HgIn$_3$Cd$_2$ (R$\bar{3}$m), (01$\bar{1}$8) slab; ML-r²SCAN; r2SCAN-calculated hydrogen adsorption energy ΔE_H: 0.43 eV
AuZrTi$_2$O (Cmcm), (130) slab; ML-BEEF-vdW, on RPBE's structures; Cl adsorption energy (BEEF-vdW): -2.54 eV
AlPt$_2$Nd (R$\bar{3}$m), (0001) slab; ML-RPBE; nitrogen adsorption energy calculated with the RPBE functional: -0.45 eV
HfTm$_2$O$_5$ (P2$_1$/c), (100) slab; an ML model of the study of adsorption in HSE06 (starting from r2SCAN's structures); adsorption energy E$_{ads}$ of OH calculated with the HSE06 hybrid functional: 1.77 eV
Ru2NbGa (P4/mmm), (110) surface; ML-RPBE; nitrogen adsorption energy calculated with the RPBE functional: -0.88 eV
SrRhPdSi2 (P42/mnm), (001) surface; ML-RPBE; RPBE E$_{ad}$(OH): -1.52 eV
LiO$_2$Sn (Fm$\bar{3}$m), (110) slab; an ML model of the study of adsorption in HSE06 (starting from r2SCAN's structures); adsorption energy E$_{ads}$ of CO calculated with the HSE06 hybrid functional: -0.38 eV
Sc$_2$O$_4$ (C2/m), (11$\bar{1}$) slab; an ML model of the study of adsorption in HSE06+D4 (starting from r2SCAN's structures); OH adsorption energy (HSE06+D4): 1.51 eV